crystal	space group	case	functional	remark	E_f(defect) at EF = (EV + EC)/2 for the most favorable chemical potentials [eV]
As2Te2Se	R-3m	Br on Te's site	an ML model of the study of a defect (r²SCAN+rVV10, against HSE06's band edges)	further charges may be stable	0.74
CaBr2·6H2O	P321	interstitial Li	an ML model of the study of a defect (r²SCAN+rVV10, against HSE06's band edges)	further charges may be stable	1.38